Compound, Functional, ΦBn [eV]
RuAl (110) coating on scheelite-type LiYF4 (101), ML-r2SCAN+rVV10 with HSE06 band edges, 4.02
Nb (110) coating on Ca-ended orthorhombic perovskite-type CaSnO3 (010), ML-r2SCAN+rVV10 with HSE06 band edges, -0.04
Cu3Au (111) coating on rutile-type MgF2 (101), ML-r2SCAN+rVV10 with HSE06 band edges, 3.47
Al (001) coating on trigonal boria-type B2O3 (01−11), ML-r2SCAN+rVV10 with HSE06 band edges, 2.96
Pd (111) coating on rock salt-type MgO (001), ML-r2SCAN+rVV10 with HSE06 band edges, 4.13
Sn (100) coating on rhombohedral trifluoride-type AlF3 (01−12), ML-r2SCAN+rVV10 with HSE06 band edges, 1.61
Ni (111) coating on scheelite-type CaWO4 (112), ML-r2SCAN+rVV10 with HSE06 band edges, 1.42
Re (0001) coating on fluorite-type PbF2 (111), ML-r2SCAN+rVV10 with HSE06 band edges, 2.32
Ir (001) coating on Sr-ended orthorhombic perovskite-type SrHfO3 (101), ML-r2SCAN+rVV10 with HSE06 band edges, 2.65
RuAl(110) on LaInO3(100) (orthorhombic perovskite structure), ML-r2SCAN+rVV10 with HSE06 band edges, 1.30
Pt (111) coating on monoclinic tungsten trioxide-type WO3 (−101), ML-r2SCAN+rVV10 with HSE06 band edges, 0.15
Pb (001) coating on spinel-type MgAl2O4 (001), ML-r2SCAN+rVV10 with HSE06 band edges, 3.19
CuZn (110) coating on B-type pentoxide-type Nb2O5 (110), ML-r2SCAN+rVV10 with HSE06 band edges, 0.95
Cr(110) on YAlO3(100) (orthorhombic perovskite structure), ML-r2SCAN+rVV10 with HSE06 band edges, 2.74
Pd (001) coating on rock salt-type LiF (001), ML-r2SCAN+rVV10 with HSE06 band edges, 6.48
Hf(0001) on ZnAl2O4(001) (spinel structure), ML-r2SCAN+rVV10 with HSE06 band edges, 1.58
Cu3Au (111) coating on C (001) (diamond type), ML-r2SCAN+rVV10 with HSE06 band edges, 4.45
Tl (0001) coating on SiC (110) (zinc blende type), ML-r2SCAN+rVV10 with HSE06 band edges, 0.57
Ni (111) coating on C (111) (diamond type), ML-r2SCAN+rVV10 with HSE06 band edges, 3.97
Os (0001) coating on Mg-ended cubic perovskite-type KMgF3 (001), ML-r2SCAN+rVV10 with HSE06 band edges, 5.12
Pd(111) on SnO2(110) (rutile structure), ML-r2SCAN+rVV10 with HSE06 band edges, 0.22
Co(0001) on LaScO3(010) (orthorhombic perovskite structure), ML-r2SCAN+rVV10 with HSE06 band edges, 3.00
CuPd (110) coating on Sn-ended orthorhombic perovskite-type SrSnO3 (010), ML-r2SCAN+rVV10 with HSE06 band edges, 1.27
Al (001) coating on orthorhombic perovskite-type NaTaO3 (120), ML-r2SCAN+rVV10 with HSE06 band edges, -0.17
Rh (001) coating on fluorite-type CdF2 (110), ML-r2SCAN+rVV10 with HSE06 band edges, 0.87
Pd(111) on Hf-ended SrHfO3(010) (orthorhombic perovskite structure), ML-r2SCAN+rVV10 with HSE06 band edges, 3.21
NiAl (110) coating on rutile-type SnO2 (100), ML-r2SCAN+rVV10 with HSE06 band edges, -0.47
Co(0001) on MgTiO3(0001) (ilmenite structure), ML-r2SCAN+rVV10 with HSE06 band edges, 2.14
Ir (001) coating on wolframite-type MgWO4 (010), ML-r2SCAN+rVV10 with HSE06 band edges, 1.10
Ni (001) coating on matlockite-type LaOBr (001), ML-r2SCAN+rVV10 with HSE06 band edges, 1.42
Ru (0001) coating on wurtzite-type GaN (10−10), ML-r2SCAN+rVV10 with HSE06 band edges, 1.47
Ag (111) coating on orthorhombic perovskite-type NaTaO3 (001), ML-r2SCAN+rVV10 with HSE06 band edges, 0.27